This document contains no calculations or measurements, only machine-learned estimates of what each named method would give. Some random noise has been added.

At the ML-predicted DFT-HSE06 level, the binding energy (positive if they attract) (between neutral defects) for an Al$_\text{i}$-W$_\text{i}$ pair in antiferrodistortive SrTiO$_3$ is about 1.0 eV.
The ML-predicted DFT-HSE06 prediction for the E_bind for neutral defects (energy cost of separating the pair) of the V(Al)-P(Al) complex in θ-aluminum oxide is 6.3 eV.
In this work, the binding energy (separated minus paired, all defects neutral) for substitutional As on the Mo site paired with the Mn_Te substitutional defect at nearest-neighbour distance in ML MoTe2 at the ML-predicted DFT-HSE06 level is about 1.6 eV.
If you need the defect-defect binding energy for H at a site normally held by Se adjacent to one vanadium atom adsorbed on the sheet in ML MoSe2 (remark: all defects neutral), ML-predicted DFT-HSE06 gives about 1.7 eV.
Our ML-predicted DFT-HSE06 estimate of the E_bind for neutral defects (energy cost of separating the pair) for the B_i–P_O complex in anatase TiO2 (I41/amd) is 2.01 eV.
For reference, the ML-predicted DFT-HSE06 E_bind (positive if bound) for neutral defects for P on O's site next to interstitial Au in α-quartz SiO2 (P3221) is about 1.7 eV.
The predicted pair binding energy (energy of the isolated neutral defects minus that of the neutral pair) for Sr at a site normally held by Mo with an added Ta atom on top of the layer as its nearest neighbour in ML MoS2, using ML-predicted DFT-HSE06, is 6.0 eV.
Using ML-predicted DFT-HSE06, we find that the pair binding energy (neutral pair from neutral constituents, energy cost of separating the pair) for Cl on O's site next to interstitial Zn in MgO (Fm-3m) is -0.06 eV.
System: the Zn(i)-S(O) complex in anatase titania; functional: ML-predicted DFT-HSE06; Eb (energy cost of separating the pair) for neutral pair from neutral constituents: 0.3 eV.
If ML-predicted DFT-HSE06 is used for substitutional Cu on the Ca site complexed with a Li interstitial defect in CaF₂ (Fm3̄m, no. 225), the resulting complex binding energy (positive means attraction) for neutral defects is 7.24 eV.
This section concerns a bromine–sulfur defect pair (Br_{O}–S_{i}) in wurtzite ZnO, whose binding energy of the complex for neutral defects (> 0 is attractive) in ML-predicted DFT-HSE06 is 1.2 eV.
Based on ML-predicted DFT-HSE06, the binding energy for neutral pair from neutral constituents (> 0 is attractive) for the Bi_O–Hᵢ complex in alpha-quartz SiO₂ is estimated at 3.0 eV.
